Learned estimates of DFT results for materials that may not exist (not calculations).

[ML-r2SCAN] CaHfN2 (space group I-42d, No. 122): stiffness matrix element C66 = 46.6 GPa
[ML-r2SCAN] Ba2RhZn3Al4 (space group P1, No. 1): stiffness matrix element C66 = 28.7 GPa
[ML-r2SCAN] BiHfTe2O8 (space group I-4m2, No. 119): stiffness matrix element C66 = 19.0 GPa
[ML-r2SCAN+rVV10] Si3F8 (space group P21/c, No. 14): stiffness matrix element C66 = 13.6 GPa
[ML-r2SCAN] NbPt4 (space group Immm, No. 71): stiffness matrix element C66 = 123.5 GPa
[ML-r2SCAN] InCo7 (space group Fmmm, No. 69): stiffness matrix element C66 = 97.3 GPa
[ML-r2SCAN] SrAu2Ag5 (space group C2/m): stiffness matrix element C66 = 22.0 GPa
[ML-r2SCAN+rVV10] RbScTe2 (space group P21/c, No. 14): stiffness matrix element C66 = 10.5 GPa
[ML-r2SCAN] IrAs2O6 (space group C2/m, No. 12): stiffness matrix element C66 = 103.9 GPa
[ML-r2SCAN+U] ScTi(PO4)2 (space group C2, No. 5): stiffness matrix element C66 = 48.4 GPa
[ML-r2SCAN+rVV10] GeTe4As3P (space group Cm, No. 8): stiffness matrix element C66 = 26.8 GPa
[ML-r2SCAN] Ge5La2Sb (space group I4/mcm): stiffness matrix element C66 = 36.4 GPa
[ML-r2SCAN+rVV10 and r2SCAN] Tl4Ga2SnSe8 (space group Ama2, No. 40): stiffness matrix element C66 = 12.0 GPa
[ML-r2SCAN] Nb2CoNi3B3 (space group Pmm2, No. 25): stiffness matrix element C66 = 182.2 GPa
[ML-r2SCAN+U] YVO3 (space group C2/c): stiffness matrix element C66 = 73.2 GPa
[ML-r2SCAN] Hf2Pt3Ga2 (space group Cmcm, No. 63): stiffness matrix element C66 = 62.0 GPa
[ML-r2SCAN] GeTiO3 (space group I4/m): stiffness matrix element C66 = 28.0 GPa
[ML-r2SCAN] BaLaFe2Ga (space group P-1, No. 2): stiffness matrix element C66 = 17.8 GPa
[ML-r2SCAN] Nb7In2SnC (space group P21/c, No. 14): stiffness matrix element C66 = 73.8 GPa
[ML-r2SCAN+rVV10] Ca32PdPt3Rh8 (space group C2/m, No. 12): stiffness matrix element C66 = 18.0 GPa
[ML-r2SCAN] TiRh6Al (space group P4/mmm, No. 123): stiffness matrix element C66 = 140.7 GPa
[ML-r2SCAN] Sc3Au2Zn2 (space group Cmmm, No. 65): stiffness matrix element C66 = 49.3 GPa
[ML-r2SCAN] BaMn3Ir (space group Cm, No. 8): stiffness matrix element C66 = 33.7 GPa
[ML-r2SCAN] La2NiZnGe4 (space group Amm2): stiffness matrix element C66 = 53.8 GPa
[ML-r2SCAN] Y2CdHgTeF14 (space group Fdd2, No. 43): stiffness matrix element C66 = 20.7 GPa
[ML-r2SCAN] LaRhGa6 (space group P4/mmm, No. 123): stiffness matrix element C66 = 35.9 GPa
[ML-r2SCAN] ordered Ba0.5Sr0.5ZnAs2 (space group Amm2, No. 38): stiffness matrix element C66 = 29.6 GPa
[ML-r2SCAN] Er3Te2Se4 (space group C2/m, No. 12): stiffness matrix element C66 = 20.2 GPa
[ML-r2SCAN] BaSrPd3P3 (space group Immm, No. 71): stiffness matrix element C66 = 38.6 GPa
[ML-r2SCAN] YAgZn11 (space group C2/m): stiffness matrix element C66 = 50.9 GPa
[ML-r2SCAN] LuFe2GeSi (space group Cmcm, No. 63): stiffness matrix element C66 = 89.1 GPa
[ML-r2SCAN] Nb4SiB (space group P4/mcc, No. 124): stiffness matrix element C66 = 138.8 GPa